Surrogate-model predictions

compound & space group & case & theory & remark & result \\
\hline
4H-SiC & - & complex of silicon in place of one carbon atom and interstitial manganese & ML-predicted HSE06 & - & binding energy (positive if they attract) (between neutral defects) 0.38 eV \\
polar orthorhombic HfO2 & - & nearest-neighbor pair of substitutional rhenium on the hafnium sublattice and calcium in place of one hafnium atom & ML-HSE06 & - & pair binding energy (Ca_Hf(-2) + Re_Hf(+2) → Ca_Hf–Re_Hf(0)) 0.93 eV \\
low quartz (SiO$_{2}$) & - & substitutional S impurity at the O site adjacent to a vanadium interstitial defect & ML-estimated DFT-HSE06 & shallow levels aren't counted & acceptor ionization energy (0/-) 6.54 eV \\
monoclinic ZrO2 & - & Sn in place of one Zr atom beside N at an O site & estimated HSE06 & - & energy lowering upon pairing, N_O(-1) + Sn_Zr(-2) → N_O–Sn_Zr(-3) -0.53 eV \\
zinc-blende InP & F-43m & niobium replacing an indium atom beside a La_In substitution & surrogate HSE06 & shallow levels aren't counted & +1/0 thermodynamic level (from VBM) 1.02 eV \\
bixbyite In2O3 & - & nearest-neighbour pair of the Zn_In substitutional defect and a single Ca atom replacing In & ML-estimated HSE06 & - & reaction energy gain for Ca_In(0) + Zn_In(0) → Ca_In–Zn_In(0) 1.09 eV \\
α-Al2O3 & - & diffusing Hf interstitials in charge state 0 & estimated r2SCAN & - & rate-limiting migration barrier 2.25 eV \\
Hf0.5Zr0.5O2 in hafnia's polar orthorhombic form, with Hf and Zr in alternate (001) planes & - & W substituting for Hf in the first coordination shell of Mn on the Zr sublattice & surrogate HSE06 & shallow levels aren't counted & transition level for -3/-4 relative to the VBM 5.1 eV \\
germanium & - & 1NN complex of one C atom in an interstitial position with Si on the Ge sublattice & surrogate HSE06 & - & binding energy associated with Si_Ge(0) + C_i(0) → Si_Ge–C_i(0) 0.52 eV \\
wurtzite ZnO & P63mc & complex of Nb on the Zn sublattice and substitutional Cu on the Zn site at nearest-neighbour separation & surrogate HSE06 & shallow levels aren't counted & transition level above valence band (+3/+2) 1.24 eV \\
rutile TiO2 & - & Cu_i defect in the first coordination shell of F on the O sublattice & ML-estimated HSE06 & shallow levels aren't counted & energy of the +2/+1 transition above the valence band top 3.06 eV \\
silicon & - & C_Si–V_Si pair in the +2 charge state & ML-HSE06 & - & diffusion barrier 2.52 eV \\